A fitted model's guesses for known or invented materials:

According to ML-r²SCAN, the barium zinc silicide Ba2ZnSi (P2_1/m, no. 11) has a reflectance (650 nm) of 42.7 %.